Estimated by a model fitted to DFT

We ran surrogate r2SCAN+rVV10 on Fd-3m Ge(100) with an I4/mmm Gd2BiO2(001) overlayer (remark: this method failed a lab check: work of separation) and found that its work of separation is 2.57 J/m².
When P6/mmm ThNi2(0001) on Fd-3m NdPt2(111) is calculated with surrogate r2SCAN+rVV10, the work of separation is 3.78 J/m².
We ran surrogate r2SCAN+rVV10 on Pmmn CuTe(001) with a P4/mmm MnPt(001) overlayer and found that its work of separation is 1.73 J/m².
We ran surrogate r2SCAN+rVV10 on I4/mcm W5Si3(101) with a P6/mmm BaAg5(11-21) overlayer and found that its work of separation is 2.62 J/m².
When Cmcm BaZnOS(011) with a Cmcm CaAg(010) overlayer is calculated with surrogate r2SCAN+rVV10 (remark: this method failed a lab check: work of separation), the work of separation is 1.11 J/m².
When P42/mnm TaO2(100) with a P4/mmm FeNi(100) overlayer is calculated with surrogate r2SCAN+rVV10, the work of separation is 1.92 J/m².
When P21/m HfSe3(001) with an Im-3m K(100) overlayer is calculated with surrogate r2SCAN+rVV10 (remark: this method failed a lab check: work of separation), the work of separation is 1.24 J/m².
When P4/nmm BaHI(001) with a P-3m1 La2O3(0001) overlayer is calculated with surrogate r2SCAN+rVV10, the work of separation is 0.3 J/m².
We ran surrogate r2SCAN+rVV10 on Pb(111) bonded to Sr-terminated SrSnO3(010) (remark: this method failed a lab check: a work of adhesion's change between two substrates) and found that its work of separation is 0.65 J/m².
When W(110) bonded to Si-terminated Mo3Si(110) is calculated with surrogate r2SCAN+rVV10 (remark: this method has passed no lab check, and failed one on pairs that react), the work of separation is 4.35 J/m².
We ran surrogate r2SCAN+rVV10 on P63/mmc Er(0001) with a Pm-3m FeNi3(100) overlayer and found that its work of separation is 4.03 J/m².
When F-43m GaSb(100) with a P4/nmm LaCuOS(001) overlayer is calculated with surrogate r2SCAN+rVV10, the work of separation is 1.29 J/m².
When P4/nmm LaOF(101) with a F-43m GaAs(111)A overlayer is calculated with surrogate r2SCAN+rVV10, the work of separation is 1.13 J/m².
We ran surrogate r2SCAN+rVV10 on I4/mmm Ca4Bi2O(001) with a C2/m TaAs2(20-1) overlayer (remark: this method failed a lab check: work of separation) and found that its work of separation is 0.98 J/m².
When Fm-3m MgO(100) with a F-43m TaRuSb(110) overlayer is calculated with surrogate r2SCAN+rVV10, the work of separation is 0.86 J/m².
We ran surrogate r2SCAN+rVV10 on Pmmn Cu3Sn(001) with a Pm-3m Sc3InN(111) overlayer and found that its work of separation is 2.57 J/m².
We ran surrogate r2SCAN+rVV10 on P41212 Ti5Si4(100) with a Fm-3m Co2FeAl(111) overlayer and found that its work of separation is 4.76 J/m².
We ran surrogate r2SCAN+rVV10 on P6/mmm LaCu2(10-10) with a Fm-3m InTe(111) overlayer and found that its work of separation is 2.1 J/m².
We ran surrogate r2SCAN+rVV10 on Fddd TiSi2(111) with a P63/mmc Hf2S(0001) overlayer and found that its work of separation is 3.78 J/m².
When P63/mmc Hf2S(0001) with a P42/mnm Ti2N(110) overlayer is calculated with surrogate r2SCAN+rVV10, the work of separation is 3.73 J/m².
When I4/mmm Ba4Sb2O(001) with a Pmc21 AlGaN2(100) [wurtzite (11-20)] overlayer is calculated with surrogate r2SCAN+rVV10, the work of separation is 1.03 J/m².
We ran surrogate r2SCAN+rVV10 on R-3 La4Ti3O12(0001) with a F-43m AlP(110) overlayer and found that its work of separation is 0.73 J/m².
We ran surrogate r2SCAN+rVV10 on P4/nmm BiOI(001) with an I4/mmm Pt2Si(101) overlayer (remark: this method failed a lab check: work of separation) and found that its work of separation is 0.56 J/m².
We ran surrogate r2SCAN+rVV10 on P-3m1 CaMg2N2(0001) with a P6/mmm NbB2(10-11) overlayer (remark: this method failed a lab check: work of separation) and found that its work of separation is 1.38 J/m².